Estimates from a network trained on simulations for materials that may not exist (not calculations).

Q: What does ML-r²SCAN give for In27Ga2Si33Ir12 (space group Pbam)?
A: The product of resistivity and electron mean free path along the least favourable axis is 91 ×10⁻¹⁶ Ω m².

Q: What does ML-r²SCAN give for MnNiGe (space group Pmma)?
A: The product of resistivity and electron mean free path along the least favourable axis is 30.7 ×10⁻¹⁶ Ω m².

Q: What does ML-r²SCAN give for La2Mg3Al6 (space group P-62m)?
A: The product of resistivity and electron mean free path along the least favourable axis is 45.5 ×10⁻¹⁶ Ω m².

Q: What does ML-r²SCAN give for ScZr6Zn2 (space group C2/m)?
A: The product of resistivity and electron mean free path along the least favourable axis is 27.4 ×10⁻¹⁶ Ω m².

Q: What does ML-r²SCAN give for Ru4Sn13 (space group C2/m)?
A: The product of resistivity and electron mean free path along the least favourable axis is 47.7 ×10⁻¹⁶ Ω m².

Task: estimate the ML-r²SCAN result for PtNbRu2 (space group P4/mmm).
Answer: product of resistivity and electron mean free path along the least favourable axis 8.7 ×10⁻¹⁶ Ω m²

Task: estimate the ML-r²SCAN result for Pd6Ga2P (space group P-62m).
Answer: product of resistivity and electron mean free path along the least favourable axis 16.8 ×10⁻¹⁶ Ω m²

Task: estimate the ML-r²SCAN result for YScRuMn2 (space group I-4m2).
Answer: product of resistivity and electron mean free path along the least favourable axis 37.2 ×10⁻¹⁶ Ω m²

Q: What does ML-r²SCAN give for Ag5Au4 (space group I4/mmm)?
A: The product of resistivity and electron mean free path along the least favourable axis is 11.3 ×10⁻¹⁶ Ω m².

Q: What does ML-r²SCAN give for Ti2Pd9Sb (space group Pmmm)?
A: The product of resistivity and electron mean free path along the least favourable axis is 53 ×10⁻¹⁶ Ω m².

Q: What does ML-r²SCAN give for La8PtIn2 (space group C2/m)?
A: The product of resistivity and electron mean free path along the least favourable axis is 35.5 ×10⁻¹⁶ Ω m².

Task: estimate the ML-r²SCAN result for NdIr2Ge2 (space group I4/mmm).
Answer: product of resistivity and electron mean free path along the least favourable axis 23.0 ×10⁻¹⁶ Ω m²

Task: estimate the ML-r²SCAN result for Sc8Zn4Cu9Au3 (space group Fmmm).
Answer: product of resistivity and electron mean free path along the least favourable axis 24.3 ×10⁻¹⁶ Ω m²

Q: What does ML-r²SCAN give for CaY2MgS (space group P4/mmm)?
A: The product of resistivity and electron mean free path along the least favourable axis is 32.4 ×10⁻¹⁶ Ω m².

Task: estimate the ML-r²SCAN result for Ga2SiNiPd4 (space group Pca21).
Answer: product of resistivity and electron mean free path along the least favourable axis 25.7 ×10⁻¹⁶ Ω m²

Task: estimate the ML-r²SCAN result for FeCu3 (space group Imm2).
Answer: product of resistivity and electron mean free path along the least favourable axis 11.9 ×10⁻¹⁶ Ω m²